Estimated by a model fitted to DFT

formula	method	remark	work of separation [J/m²]
Hf3Si2(111) [P4/mbm] grown on NdHg(100) [Pm-3m]	ML-predicted r2SCAN+rVV10	-	2.7
ZrB12(100) [Fm-3m] grown on Pa(110) [I4/mmm]	ML-predicted r2SCAN+rVV10	-	4.4
MoO2(010) [P2_1/c] grown on In(001) [I4/mmm]	ML-predicted r2SCAN+rVV10	-	0.86
Al2Ge2O7(110) [C2/c] grown on CaWO4(101) [I4_1/a]	ML-predicted r2SCAN+rVV10	-	1
V3Sb(110) [Pm-3n] grown on Ca(110) [Fm-3m]	ML-predicted r2SCAN+rVV10	-	2.29
CoSi(110) [P2_13] grown on TaNi2(112) [I4/mmm]	ML-predicted r2SCAN+rVV10	-	4.39
CrSb(10-10) [P6_3/mmc] grown on InSe(0001) [R3m]	ML-predicted r2SCAN+rVV10	this method failed a lab check: work of separation	0.1
CoSi2(110) [Fm-3m] grown on BaO(100) [Fm-3m]	ML-predicted r2SCAN+rVV10	this method failed a lab check: work of separation	0.98
AuSn4(110) [Ccce] grown on PdS(100) [P4_2/m]	ML-predicted r2SCAN+rVV10	this method failed a lab check: work of separation	1.67
Al(110) [Fm-3m] grown on TlBiS2(10-14) [R-3m]	ML-predicted r2SCAN+rVV10	this method failed a lab check: work of separation	1.01
MoSi2(001) [I4/mmm] grown on V3Sb(100) [Pm-3n]	ML-predicted r2SCAN+rVV10	-	3.75
PbWO4(101) covered by Mg(0001)	ML-predicted r2SCAN+rVV10	this method failed a lab check: a work of adhesion's change between two substrates	0.55
Fd-3m YPt2(110) on F-43m SiC(110)	ML-predicted r2SCAN+rVV10	this method failed a lab check: work of separation	3.42
ZnSnSb2(100) [I-42d] grown on Cu2CdSiTe4(001) [I-42m]	ML-predicted r2SCAN+rVV10	-	0.52
Ni(111) [Fm-3m] grown on PrOBr(001) [P4/nmm]	ML-predicted r2SCAN+rVV10	this method failed a lab check: work of separation	0.53
NbN(001) covered by Y(0001)	ML-predicted r2SCAN+rVV10	this method has passed no lab check, and failed one on pairs that react	2.68